| Formula | Space group | System | Functional | Remark | Result |
|---|---|---|---|---|---|
| β-Ca | - | Pd at infinite dilution | ML-DFT (r2SCAN) | - | heat of solution ΔH_sol from the pure element -0.79 eV |
| Dy₂Si₂O₇ | P2₁/m | C substituting for O | ML-hybrid DFT (HSE06) | further charges may be stable; 4f levels left out | charge-state transition level (-1/0) referenced to the VBM 3.54 eV |